Source of all values: a machine-learned model estimating the named method's output, not calculations or measurements. Some random noise has been added.

[ML-r2SCAN+rVV10] The work of separation (relaxed separated slabs minus the joined interface, per unit area, with the impurity on its preferred side) for the Al(111)/molybdenum disilicide-type MoSi2(001) junction incorporating F at a coverage of 1/2 ML (remark: this method has passed no lab check, and failed one on pairs that react) is 1.4 J/m2.
For a system consisting of FeSi-type CoSi(110) coated with Mo(110), with 0.92 ML of N at the boundary (remark: this method has passed no lab check, and failed one on pairs that react), the ML-r2SCAN+rVV10 relaxed film-substrate work of separation is 2.77 J/m2.
For Al(001) on VN(001) (rock salt structure) with O at a dose of 9.3e14 cm^-2 where the two meet (remark: this method has passed no lab check, and failed one on pairs that react), the relaxed separation work expected from ML-r2SCAN+rVV10 is 1.3 J/m2.
Going by ML-r2SCAN, the impurity-modified work of separation for the Mo(110)/Ga2O3(100) (β-gallia structure) junction incorporating 8.5 H atoms per square nanometre (remark: not checked against measurements) should be about 0.2 J/m².
This section concerns the interface between Pd(001) and rutile-type IrO2(110) containing 0.62 ML of Mg (remark: not checked against measurements), whose work of separation (relaxed, with the impurity staying on whichever surface gives the lower energy) in ML-r2SCAN is 2.6 J/m2.
According to ML-r2SCAN+rVV10, the work of separation (relaxed, with the impurity staying on whichever surface gives the lower energy) for In(101) on polar orthorhombic hafnia-type HfO2(100) with 3/4 ML of P where the two meet (remark: this method failed a lab check: a work of adhesion's change between two substrates) equals about 0.4 J/m2.
Result for Mg(0001) deposited over a sheet density of 8.3e14 Zr atoms per cm² on MgO(001) (rock salt structure) (remark: not checked against measurements), ML-r2SCAN level, relaxed separation work: 1.4 J/m².
The predicted relaxed adhesion energy (work per area to split the interface, minimized over which surface keeps the impurity) for the Mg(0001)-on-B-ended aluminium diboride-type ScB2(11-21) interface carrying 3.2 atoms of Zr per square nanometre (remark: this method has passed no lab check, and failed one on pairs that react), using ML-r2SCAN+rVV10, is 1.92 J/m2.
Within ML-r2SCAN+rVV10, the relaxed work of separation for the Cu(111)/spinel-type MgGa2O4(001) junction incorporating an amount of H equivalent to 0.72 ML (remark: this method failed a lab check: a work of adhesion's change between two substrates) comes to 0.6 J/m2.
When the Ni(111)/ZrO2(001) (baddeleyite structure) interface after the addition of an amount of C equivalent to 0.60 ML (remark: this method failed a lab check: a work of adhesion's change between two substrates) is treated with ML-r2SCAN+rVV10, the relaxed work of adhesion is 0.99 J/m².
Here the relaxed separation energy per unit area for Os(0001)/δ-MoN-type MoN(10-10) with Ti at a coverage of 3/4 ML between film and substrate (remark: not checked against measurements) is given by ML-r2SCAN as 4.21 J/m2.
With the ML-r2SCAN+rVV10 functional, the relaxed separation energy per unit area for the Rh(001)/B-ended NbB2(0001) (aluminium diboride structure) boundary decorated with an amount of Cl equivalent to 0.31 ML (remark: this method has passed no lab check, and failed one on pairs that react) works out to about 1.8 J/m².
Going by ML-r2SCAN+rVV10, the work of separation after relaxation for Rh(001) on SiO2(0001) (quartz structure) with 8.8 atoms/nm² of F between them (remark: this method failed a lab check: a work of adhesion's change between two substrates) should be about 0.3 J/m2.
The ML-r2SCAN result for the interfacial work of separation of an interface holding 0.83 ML of S between Al3Sc(111) and TaSi2(0001) (C40 structure) (remark: not checked against measurements) is 1.3 J/m².
